In place of calculations or measurements, all entries below give a machine-learned model's estimate of what the named method would yield. Some random noise has been added.

With the ML-predicted r2SCAN functional, the relaxed work of separation (cost per unit area of detaching the film, with the impurity on the more favourable face) for an overlayer of CuZn(110) on fluorite-type CoSi2(111) with 2.0e14 atoms/cm² of F at the buried interface (remark: not checked against measurements) works out to 1.3 J/m².
Modelling the Ag(111)/SrO(001) (rock salt structure) boundary decorated with an amount of Si equivalent to 0.89 ML (remark: this method failed a lab check: a work of adhesion's change between two substrates) with ML-predicted r2SCAN+rVV10, one finds that the impurity-modified work of separation is about 0.9 J/m2.
The short answer is that the ML-predicted HSE06 total binding energy for a vacancy whose nearest neighbours include three Bi and one Mg in Si (remark: all defects neutral) is 7.3 eV.
The ML-predicted HSE06 result for the binding energy of Ru at an interstitial site trapped at a vacancy on the Si sublattice in HfSiO4 (I41/amd) (remark: all defects neutral) is about 10.3 eV.
The relaxed interfacial work of separation that ML-predicted r2SCAN+rVV10 assigns to the In(101)/TiSi-ended Ti5Si3(0001) (Mn5Si3 structure) stack with N at a dose of 8.4e14 cm^-2 between the layers (remark: this method has passed no lab check, and failed one on pairs that react) is 1.2 J/m2.
Result for NiAl(110) on N-ended ε-TaN-type TaN(11-21) with 8.6 atoms of Al per square nanometre between them (remark: not checked against measurements), ML-predicted r2SCAN level, relaxed separation work: about 2.3 J/m².
Checked the ML-predicted HSE06 association energy (energy released on pairing, with all species neutral) for the defect formed when a single O vacancy captures an extra Co atom between lattice sites in cuprite Cu2O and got 0.7 eV.
We report the ML-predicted r2SCAN work of separation after relaxation for α-MoB-type WB(112) covered first with S at a dose of 5.2e14 cm^-2 and then with Cr(110) (remark: not checked against measurements) as 2.02 J/m².
The ML-predicted r2SCAN prediction for the dopant segregation energy of interstitial O where Lu3Si5 (AlB2 type with ordered vacancies) meets Ge(111) (remark: an idealized interface) is about -3.4 eV.
Question: For a pair of adjacent defects in ZnO (P63mc) comprising Li occupying one Zn site and interstitial C, what is the pair dissociation energy (energy needed to split the neutral pair into isolated neutral defects) in ML-predicted HSE06? Answer: 2.0 eV.
Property: total binding energy (fully separated minus clustered, neutral charge states throughout); system: the MgZn2V cluster in silicon; ML-predicted HSE06 value: 5.51 eV.
Here the relaxed work of separation (cost per unit area of detaching the film, with the impurity on the more favourable face) for SiO2(111) (α-cristobalite structure) coated with W(110), with 5.7 atoms of Cr per square nanometre at the boundary (remark: not checked against measurements) is given by ML-predicted r2SCAN as 1.4 J/m2.
